Neural-network predictions (not calculations)

La7Y4ZnSn3Ir4 (P2_1/m) | ML-r²SCAN | reflectivity at 550 nm 46 %
LaSr2Sb2 (P321) | ML-r2SCAN+rVV10 | reflectivity at 550 nm 35 %
La2MgAl3 (R-3m) | ML-r²SCAN | reflectivity at 550 nm 65 %
ZrCuAuIn (F-43m) | ML-r²SCAN | reflectivity at 550 nm 47 %
Rh3Sn2S2 (R-3m) | ML-r²SCAN | reflectivity at 550 nm 45 %
SrMgAu2Ge2 (P-3m1) | ML-r²SCAN | reflectivity at 550 nm 43 %
Ba3Al2Ge4 (C2/m) | ML-r²SCAN | reflectivity at 550 nm 44 %
ScRhGa5 (P4/mmm) | ML-r²SCAN | reflectivity at 550 nm 56 %
TbPd3In7 (R-3m) | ML-r²SCAN | reflectivity at 550 nm 64 %
ScMgPd4Ga2 (P4/mmm) | ML-r²SCAN | reflectivity at 550 nm 43 %
La5Mn3In2 (I213) | ML-r²SCAN | reflectivity at 550 nm 56 %
Ba3Al11 (Immm) | ML-r²SCAN | reflectivity at 550 nm 63 %
Mn3Zn8CoRh4 (I4/mmm) | ML-r²SCAN | reflectivity at 550 nm 53 %
Au4In3Ga (P4/mmm) | ML-r²SCAN | reflectivity at 550 nm 84 %
Y4GeBi3 (Pm-3m) | ML-r2SCAN+rVV10 | reflectivity at 550 nm 34 %
CaMg6Si2 (Ama2) | ML-r²SCAN | reflectivity at 550 nm 64 %
SrCdMg2 (P4/mmm) | ML-r²SCAN | reflectivity at 550 nm 71 %
LaSr3 (Pmm2) | ML-r2SCAN+rVV10 | reflectivity at 550 nm 61 %
SrPd3Si2 (P6_3/mmc) | ML-r²SCAN | reflectivity at 550 nm 58 %
Ca2Ag2BiP (P-6m2) | ML-r²SCAN | reflectivity at 550 nm 50 %
TmZn2Ga2HgW4 (I4mm) | ML-r²SCAN | reflectivity at 550 nm 51 %
NaCu2GaTe4 (I-42m) | ML-r2SCAN+rVV10 | reflectivity at 550 nm 13 %
Sr2Ca3Mg4Cu27 (P-43m) | ML-r²SCAN | reflectivity at 550 nm 64 %
Ta2VC3 (Immm) | ML-r²SCAN | reflectivity at 550 nm 46 %